Output of a DFT surrogate for real and hypothetical materials

tetragonal TiRuRh2 (space group No. 123)
functional: ML-DFT-r2SCAN
spin polarisation at the Fermi level: -3 %

silicon-nitrogen-oxygen glass (80 at.% Si, 15 at.% N and 5 at.% O, mass density 2.291 g cm⁻³)
functional: ML-r²SCAN+rVV10
remark: a learned potential made the glass; the potential biases the coordination
average coordination number Z: 3.7